Approximate values: calculated results with some random noise added.

Next is 1L-MoSi2N4/1L-GeI2 (remark: this method failed a lab check: barrier for holes), where approximate r²SCAN+rVV10 with HSE06 band edges puts the valence band offset (GeI2 relative to MoSi2N4) at about -0.2 eV.
We report the approximate DFT-r2SCAN ΔEm ([0 0 1] direction) for Hf diffusing interstitially in corundum Al2O3 (2+ charge state) as about 2.87 eV.
For a C–C defect pair (C(N)–C(N)) in aluminum nitride (AlN), approximate DFT-r2SCAN gives the E(0/−1) - E_VBM as about 1.1 eV.
Result for a Ti–Li defect pair (Ti(Al)–Li(Al)) in aluminum nitride (AlN), approximate DFT-HSE06 level, E_CBM - E(−1/−2): about 0.23 eV.
This section concerns diffusion of Mo-site Pt via Mo vacancies in Mo, whose diffusion activation energy in approximate DFT-r2SCAN is about 3.88 eV.
In approximate DFT-r2SCAN, the lowest energy found at a separation of 3.91 Å relative to the nearest-neighbor pair (charge state -1) associated with a F–C defect pair (F(O)–C(O)) in ferroelectric orthorhombic HfO2 is 0.34 eV.
Approximate HSE06 (VASP, unrelaxed, k points: 2) | Ga_Si at the a-Ti0.50(Si,Ge)0.50/Si0.5Ge0.5 contact (sample 2, plane 2, site 2, neighbors: 1 Ti, 2 Ge, 2 Si) | change in n-type Schottky barrier height | 0.3 eV
The approximate DFT-HSE06 Eb (C(O)[+1] + Ta(Hf)[+1] ⇌ (C(O)–Ta(Hf))[+2], energy cost of separating the pair) for a Ta–C defect pair (Ta(Hf)–C(O)) in m-HfO2 is about 0.8 eV.
The table lists the approximate DFT-r2SCAN E(+1/0) - E_VBM for an oxygen divacancy (V(O)–V(O)) in hafnium zirconium oxide (HfZrO4) (Pc, alloy in an ordered configuration) as about 3.26 eV.
Applied to Y on the Ca site (Y(Ca)) in calcium fluoride (CaF2) (Fm-3m) (remark: the host may rearrange around Y_Ca(-1)), approximate DFT-HSE06 gives the E(+1/−1) - E_VBM as 8.80 eV.
Approximate r²SCAN (VASP, relaxed) | P for Ge in the film (site 8, with 6 Ti and 1 Ge as neighbours) at a contact of amorphous Ti0.50(Si,Ge)0.50 on Si0.5Ge0.5, sample 6 | segregation energy relative to the bulk | -2.18 eV
Within approximate DFT-HSE06, the migration energy in the (0 0 1) plane for Ar migration by the interstitial mechanism in MoS2 (P63/mmc, bulk 2H, charge 0) (remark: r2SCAN's barrier changed by -0.35 eV from the smaller supercell to the larger, so it may not be converged in the cell's size) comes to about 1.1 eV.
The table lists the approximate DFT-HSE06 metastable E_CBM - E(+3/+2) for an Y–Cl defect pair (Y(Zr)–Cl(O)) in m-ZrO2 (remark: the host may rearrange around Cl_O–Y_Zr(+2)) as about 4.73 eV.
Method: approximate DFT-HSE06; property: Eb (neutral defects, energy cost of separating the pair); structure: a Si–Al defect pair (Si(i)–Al(Si)) in Si (remark: Al_Si–Si_i(+1) has rearranged away from the named sites); value: 2.26 eV.
Question: For Li in an interfacial interstitial site of the Si0.5Ge0.5/Si(110) heterostructure (2D concentration of 1.19×10¹⁴ atoms per cm²) (remark: the alloy is an ordered stand-in), what is the interfacial interstitial energy relative to the main interface site in approximate DFT-HSE06? Answer: -0.05 eV.
Q: What is the approximate r²SCAN+rVV10 with HSE06 band edges conduction band offset (PtSeTe relative to Mo0.25W0.75Te2) for PtSeTe on Mo0.25W0.75Te2? A: about -0.03 eV.
Evaluating the energy change on moving the impurity from the main interface site to a substitutional site in the germanium interior for Pb in place of Ge or Si at the interface of Ge on Si(111) (1.95×10¹⁴ per cm²) with approximate DFT-r2SCAN gives 0.09 eV.
